Task: estimate the ML-r2SCAN+rVV10 result for P42/nmc ZrO2(100) on P42/mnm IrO2(110) (remark: this method failed a lab check).
Answer: ideal work of separation (W_sep) 2.13 J/m2

Task: estimate the ML-DFT-HSE06 result for ScSbO3 in R-3 (remark: without LO-TO splitting).
Answer: highest Γ-point phonon frequency 710 cm-1

Task: estimate the ML-r2SCAN+U result for CsVOF3 in Pbam.
Answer: predicted E_gap 2.56 eV

Q: What does ML-DFT-HSE06 give for InMnO4 in P2/c?
A: The predicted E_gap is 0.22 eV.

Q: What does ML-r2SCAN+rVV10 give for C9H11CdClN6O in P-1?
A: The effective mass of a hole (m*h) is 8.8 m_e.

Task: estimate the ML-DFT-r2SCAN result for Ba3O(O2)2 in P1.
Answer: effective mass of a hole (m*h) 5.2 m_e

Task: estimate the ML-DFT-HSE06 result for the (010) surface of Ca2Al2ZnTe5Se in P21/c (from the bulk band edges).
Answer: E_vac − E_VBM 5.59 eV

Q: What does ML-DFT-r2SCAN give for AlY on amorphous SiO2 (remark: a learned potential made the glass; this method failed a lab check)?
A: The metal gate effective work function is 3.28 eV.

Task: estimate the ML-DFT-r2SCAN result for a (10-14)-oriented surface of Cs2NaAs3O9 in R3.
Answer: surface formation energy 0.25 J/m2

Q: What does ML-DFT-r2SCAN give for Mn8Co2Cu37Ag in P-42_1m?
A: The predicted E_gap is 0.00 eV.

Q: What does ML-DFT-r2SCAN give for the (103) surface of Y4Pt3Sc in Pm?
A: The surface formation energy is 1.19 J/m2.

Task: estimate the ML-DFT-PBEsol result for a (100)-oriented surface of CaAg4Zn in Cmmm.
Answer: WF 3.87 eV

Task: estimate the ML-DFT-r2SCAN result for the (10-12) surface of In2Al in P-3m1.
Answer: WF 3.98 eV

Task: estimate the ML-DFT-r2SCAN result for ZrNiIn2 in Cmcm.
Answer: bulk modulus K 114 GPa

Task: estimate the ML-r2SCAN+rVV10 result for non-crystalline HfLuON (20.7 at.% Hf, 16.2 at.% Lu, 58.1 at.% O and 5 at.% N) (remark: a learned potential made the glass).
Answer: energy of formation ΔEf -3.59 eV atom⁻¹

Q: What does ML-r2SCAN with HSE06 band edges give for V on Cu's site in CaCuAs in P63/mmc (in the growth that favours it most) (remark: further charges may be stable)?
A: The formation energy ΔEf with the Fermi level at the center of the bandgap is 1.49 eV.

Q: What does ML-DFT-r2SCAN give for a V_N^0 center in Ti3NbN4 in Pm-3m (N-rich chemical potentials)?
A: The formation enthalpy is 2.20 eV.

Task: estimate the ML-RPBE result for a (001)-oriented surface of Ta2WZn in P4/mmm.
Answer: H adsorption energy (RPBE) -0.59 eV

Q: What does ML-DFT-r2SCAN give for LiMnAs in P4/nmm?
A: The static εr is 13.5.

Task: estimate the ML-r2SCAN+rVV10 result for Fddd InOF(011) on P-4m2 Ga2AsP(001) [zincblende (100)], fit 4 (remark: this method failed a lab check).
Answer: ideal work of separation (W_sep) 1.04 J/m2

Q: What does ML-DFT-r2SCAN give for CuAlSnSe4 in I-4?
A: The bulk modulus K is 39.4 GPa.

Task: estimate the ML-HSEsol result for K4SnHgSe5O4 in Imma (remark: without LO-TO splitting).
Answer: highest Γ-point phonon frequency 924 cm-1

Q: What does ML-r2SCAN+rVV10 with HSE06 band edges give for P21/c NdS2(100) on Pnma SrCaSi(001) (remark: 4f levels left out)?
A: The valence-band edge of NdS2 above that of SrCaSi is -1.29 eV.

Q: What does ML-DFT-r2SCAN give for La2CuF2 in Immm?
A: The shear modulus is 20.5 GPa.

Q: What does ML-r2SCAN+rVV10 give for VC(001) with a Cu(111) overlayer (remark: this method failed a lab check)?
A: The separation work is 2.41 J/m2.

Q: What does ML-DFT-r2SCAN give for non-crystalline SiAlON (25.4 at.% Si, 11.9 at.% Al, 50.8 at.% O and 11.9 at.% N) (remark: a learned potential made the glass)?
A: The per-atom formation energy is -2.55 eV atom⁻¹.

Q: What does ML-RPBE give for the (103) surface of Nb6PtGa in I4/mmm?
A: The RPBE adsorption energy of OOH is 1.91 eV.

Task: estimate the ML-HSE06+SOC result for In0.4375Ga0.5625As/GaAs on AlAs0.4375P0.5625(001) (remark: this method failed a lab check).
Answer: valence-band edge of In0.4375Ga0.5625As above that of GaAs 0.18 eV

Task: estimate the ML-DFT-r2SCAN result for ZnO(0001) with a Li overlayer.
Answer: specific interface energy γi -6.66 J/m2

Q: What does ML-r2SCAN+rVV10 give for amorphous Si76P15Co9 oxide (remark: a learned potential made the glass)?
A: The gravimetric density is 2.41 g/cm³.

Task: estimate the ML-DFT-r2SCAN result for La7Pu7Pt4S2N2 in Imm2.
Answer: predicted E_gap 0.00 eV

Q: What does ML-r2SCAN+U+rVV10 give for a (001)-oriented surface of CuScOS in P4/nmm?
A: The E_vac − E_VBM is 5.29 eV.